compound	symmetry	case	functional	remark	result
amorphous Hf56H27Co17 (2.250 g/cm3)	-	-	ML-r2SCAN+rVV10	a learned potential made the glass	Young's modulus 117 GPa
scandium gold nickel germanide (ScAuNi4Ge2)	R-3m, No. 166	(10-14) slab	ML-r2SCAN	-	surface energy 1.34 J/m2
palladium vanadium telluride (Pd3VTe4)	R-3m, No. 166	-	ML-r2SCAN	-	estimated band gap 0.00 eV
AlTeAt	Pnma, No. 62	Te-site vacancy, in the growth that favours it most	ML-r2SCAN with HSE06 band edges	further charges may be stable	formation energy with Fermi level in mid gap 1.89 eV
strontium zirconium oxide (Sr2Zr7O16)	R-3, No. 148	-	ML-HSE06	-	estimated band gap 5.67 eV
amorphous Si43Ba36B21 oxide	-	-	ML-r2SCAN+rVV10	a learned potential made the glass	density 3.76 g/cm³
corundum-type Al2O3(11−20) with a Rh(001) overlayer	-	-	ML-r2SCAN+rVV10 with HSE06 band edges	-	electron barrier 3.75 eV
NbCrN contact on O-terminated diamond(100)	-	-	ML-r2SCAN with HSE06 band edges	this method failed a lab check	electron barrier 3.31 eV
P6_3/mmc Tc(10-10) on Immm Rb2PtS2(011)	-	-	ML-r2SCAN+rVV10	this method failed a lab check	work of separation 1.12 J/m²
Pm-3m ZrRh3(100) on F-43m YNiSb(110)	-	-	ML-r2SCAN+rVV10	this method failed a lab check	work of separation 3.38 J/m²
Ba8Be3HgTe3S9	P2_12_12_1, No. 19	-	ML-r2SCAN	-	mean lattice thermal conductivity with one isotope of each element at 300 K by the Boltzmann equation in r2SCAN 0.75 W/(m K)
silver aluminum chloride (Ag2AlCl6)	C2/c, No. 15	-	ML-r2SCAN+rVV10	-	plasma frequency 0.89 eV